Machine-learning estimates for known or invented materials (not simulated directly).

When amorphous aluminum tellurium hafnium oxide (Al0.51Te0.28Hf0.21O1.745) is calculated with ML-r2SCAN with HSE06's shift (remark: a learned potential made the glass; this method failed a lab check), the estimated Tauc gap is 4.2 eV. We ran ML-r2SCAN meta-GGA on AgTi on an amorphous SiO2 substrate (remark: a learned potential made the glass; this method failed a lab check) and found that its metal gate effective work function is 3.9 eV. When the (10-1) surface of Hf2Ta3W (P-1) is calculated with ML-r2SCAN meta-GGA, the E_vac − EF is 3.6 eV. When trigonal La3In3BAu4 (No. 156) is calculated with ML-r2SCAN meta-GGA, the bulk modulus is 79 GPa. When monoclinic Ca2(C2O4)Br2·2H2O (No. 12) is calculated with ML-HSE06 hybrid DFT, the high-frequency dielectric constant ε∞ is 2.8. When triclinic SrCaS4 (strontium calcium sulfide) (No. 2) is calculated with ML-r2SCANh, the ΔHf is -1.6 eV/atom. When orthorhombic Y3OsO7 (yttrium osmium oxide) (No. 22) (300 K) is calculated with ML-r2SCAN meta-GGA, the monoisotopic lattice thermal conductivity is 2.7 W m⁻¹ K⁻¹. We ran ML-r2SCAN with hybrid band edges on an amorphous Al0.8Ge0.2O1.16N0.29/GaN stack (remark: a learned potential made the glass; this method failed a lab check) and found that its conduction band offset of the insulator with respect to the semiconductor is 1.8 eV. When AgCu3Ga4Se8 (P1) is calculated with ML-r2SCAN+rVV10, the ΔHf is -0.5 eV/atom. We ran ML-r2SCAN meta-GGA on orthorhombic HfSi2W3 (No. 57) and found that its bulk modulus is 244 GPa. We ran ML-r2SCAN+rVV10 with HSE06 band edges on cubic ZrO2(110) covered by Nb2Se3(10-1) (remark: this method failed a lab check) and found that its n-type Schottky barrier is 2.1 eV. We ran ML-r2SCAN with HSE06 band edges on C on O's site in Sr3(PO4)2 (R-3m) (remark: further charges may be stable) and found that its (0/1-) level relative to the valence band maximum is 4.2 eV. We ran an ML model of a dielectric-dependent hybrid+SOC on the interface of BaSnO3 with LaScO3, strained to YLuO3 (001) (remark: this method failed a lab check) and found that its conduction band offset of the second layer with respect to the first layer is 3.5 eV. When the (110) surface of Ta2AlCo2Ru3 (Fm-3m) is calculated with ML-r2SCAN+rVV10, the specific surface energy is 3.0 J/m^2. We ran ML-r2SCAN+U on trigonal HfV9Cr9O51 (hafnium vanadium chromium oxide) (No. 156) and found that its ΔHf is -2.0 eV/atom. We ran ML-r2SCAN meta-GGA on orthorhombic Ag2CuSbSe4 (010) (No. 62) and found that its specific surface energy is 0.2 J/m^2. When GeSe(100) covered by δ-NbN(100) is calculated with ML-r2SCAN+rVV10 with HSE06 band edges (remark: this method failed a lab check), the n-type Schottky barrier is 0.2 eV. We ran ML-r2SCAN+rVV10 on GaAs(110) on a MgAu(100) substrate (remark: this method failed a lab check) and found that its separation work is 1.3 J/m^2. We ran ML-r2SCAN meta-GGA on orthorhombic Ag4Ga3ZnLa4Ca4 (No. 22) and found that its ωp is 2.2 eV. When a Se-on-O substitution in trigonal Ba5Pt2O9 (barium platinum oxide) (No. 150) is calculated with ML-r2SCAN with HSE06 band edges (remark: further charges may be stable), the (0/1-) level relative to the valence band maximum is 2.6 eV. When orthorhombic Fr3TaO6 (No. 42) is calculated with ML-HSE06 hybrid DFT, the ΔHf is -1.8 eV/atom. We ran ML-r2SCAN+rVV10 with HSE06 band edges on the interface between TiN(001) and TiO2-terminated SrTiO3(001) and found that its n-type Schottky barrier is 0.0 eV. We ran ML-r2SCAN+rVV10 on Ti4MnNb6Te8Se12 (F-43m) and found that its bulk modulus is 42 GPa. When BaSrP2O7 (C2/c) is calculated with ML-r2SCAN meta-GGA, the high-frequency dielectric constant ε∞ is 2.6.